{"compound": "LaGa2P3", "space_group": "Pmc21", "method": "ML-r2SCAN+rVV10", "incompressibility [GPa]": 78}
{"compound": "MgZrTi3P3N8", "space_group": "R-3m", "method": "ML-r²SCAN", "incompressibility [GPa]": 193}
{"compound": "Fr2VSeS2", "space_group": "C2/m", "method": "ML-r2SCAN+rVV10", "incompressibility [GPa]": 18.3}
{"compound": "SmScAl", "space_group": "I4/mmm", "method": "ML-r²SCAN", "incompressibility [GPa]": 59}